Values estimated by a neural network

Compound & Functional & Remark & Valence band offset ΔEv (positive if lower in the substrate) [eV] \\
\hline
InBr(010)/BaO2(001) heterointerface & ML-r2SCAN+rVV10 with HSE06 band edges & - & 1.5 \\
cubic ZrO2(111)/LaVO4(001) heterointerface & ML-r2SCAN+rVV10 with HSE06 band edges & - & 0.8 \\
BeSe(110)/CdN2(001) (P43212) heterointerface & ML-r2SCAN+rVV10 with HSE06 band edges & - & 0.0 \\
CdZnTe2(001) [zincblende (100)]/Si(100) heterointerface, lattice match 3 & ML-r2SCAN+rVV10 with HSE06 band edges & - & -0.3 \\
tetragonal HfO2(100)/RbHoS2(10-14) heterointerface & ML-r2SCAN+rVV10 with HSE06 band edges & 4f levels left out & -2.0 \\
CaF2(111)/Ba2NF(0001) heterointerface & ML-r2SCAN+rVV10 with HSE06 band edges & - & -6.5 \\
NaBr(100)/CaBr2(100) heterointerface & ML-r2SCAN+rVV10 with HSE06 band edges & - & 0.2 \\
F-43m AlP(110) on P63/mmc SrIn2P2(0001) & ML-r2SCAN+rVV10 with HSE06 band edges & - & -1.3 \\
P-3m1 Mg3Nb6O11(11-20) on F-43m BAs(110) & ML-r2SCAN+rVV10 with HSE06 band edges & - & -0.1 \\
SnSe(010) (Cmcm)/HfS2(0001) heterointerface, lattice match 2 & ML-r2SCAN+rVV10 with HSE06 band edges & - & 1.6 \\
GdTaO4(11-1)/ScTaO4(010) heterointerface & ML-r2SCAN+rVV10 with HSE06 band edges & 4f levels left out & 0.2 \\
Pnma LaYO3(100) on Ibam Ba2ZnBi2(011), fit 2 & ML-r2SCAN+rVV10 with HSE06 band edges & - & -3.8 \\